Estimates from a network trained on simulations for possibly hypothetical materials (not first-principles results):

| formula | space group | system | method | κL (isotopically pure) [W m-1 K-1] |
|---|---|---|---|---|
| CdFe2O4 | Fd-3m | T = 300 K | ML-r2SCAN+U | 9.7 |